Estimates, from a fitted model

# ML-estimated formation enthalpy [eV/at.]; ML-estimated highest Γ-point phonon frequency [cm⁻¹]; ML-estimated volume per atom [Å³]; ML-estimated bulk modulus [GPa]
GaCl4Al5 (P4/mmm) = -0.92 411 21.9 37.5
WTa₂Li₁₁N₉ = -0.94 887 10.40 85
Cu₃Ga₉Cr₂ = -0.12 273 14.98 95
Cu2Ge = -0.03 243 13.33 122
PtBr2 = -0.32 252 27.1 18.6
AlNaH₂GeO₅ = -2.14 2239 11.12 56
PdCl₄ = -0.41 427 24.2 15.7
NaPO₂ = -2.23 1038 13.83 35.8
Mg2Fe = 0.03 311 18.02 61
LaCoS₁.₁₉₂₈O₁.₇₈₉₂ = -2.27 591 15.37 92
Ti₀.₀₂₃Cr₁.₄₀₁₄Y₀.₆₀₀₆Se₃ = -1.12 285 21.1 70
Ni₃Br₂O₈ = -0.59 788 12.98 61
CuMgNa₂P₁₁ = -0.33 523 20.5 41.2
PdY = -0.86 128 21.6 92
Dy₃Gd₃Si₂S₁₁Cl₄ = -2.00 523 22.3 58
SnCu₂W = 0.14 205 14.78 151
Pt₄V₃ = -0.43 255 14.36 243
BrOP = -1.07 991 24.0 11.0
Be₂Si = -0.08 539 11.67 105
Al₂BeN₄ = -1.24 971 8.87 215
Fe2Ge = -0.08 299 12.34 155
TeWO₅ = -1.74 986 14.05 51
VNbO₅ = -2.60 993 15.02 80
InCe₂NaSe₅ = -1.67 228 26.6 46.0
Nb8Ni5 = -0.17 313 15.17 213
PtCa = -0.86 161 21.4 85
Tb3WO7 = -3.38 822 13.23 142
FeI₃ = -0.30 214 35.6 12.8
K3Ta3H4S4 = -0.84 1964 19.12 32.6
OTa₃ (#12) = -1.05 487 14.78 257
In₁₃Sc = -0.13 164 25.3 45.7
Sn₃Lu = -0.46 142 24.9 60